# ML estimates for known or invented materials

Compound; Symmetry; Method; Result
TiSnO4; P21/c, #14; ML-r2SCAN + SOC; valence spin splitting 0.00 meV
Zr2WPt; P4/mmm, #123; ML-r2SCAN+rVV10; net magnetic moment 0.000 μB/atom
CaNiW2Al4; P4/mmm, #123; ML-r2SCAN; resistivity times mean free path along worst axis 33.2 ×10⁻¹⁶ Ω m²
VCrZn; I4mm, #107; ML-r2SCAN; mean sound speed 3.63 km/s
Zn4Ga; P4/nbm, #125; ML-r2SCAN; colour CIELAB (L*) 93.3
IrPdBi; Pnma, #62; ML-r2SCAN; vibrational free energy (100 K) 11.3 meV/atom
Ni3TeO6; P21/c; ML-r2SCAN+U; vibrational free energy (100 K) 68.4 meV/atom
K2MnCl4F2; Pm, #6; ML-r2SCAN+U+rVV10 shifted to the HSE06 gap; efficiency of an ideal solar cell 0.5 μm thick by direct absorption 13.4 %
Y2Zr3Cu4Ge5; P63/m, #176; ML-r2SCAN; elastic constant (C13) 67 GPa
CsHfTi2Pt; I4/mmm; ML-r2SCAN; transverse sound speed 1.75 km/s
Lu4Zr3MnO13; C2; ML-r2SCAN; predicted least direct gap 3.08 eV
ReMg; P4/mmm, #123; ML-r2SCAN; size of the spin polarisation at Fermi level 2.4 %